Predictions of a model fitted to DFT for real and hypothetical materials.

ML-r2SCAN predicts that CoPd3 (Cmmm) has an atomic volume of 14.2 Å³ per atom.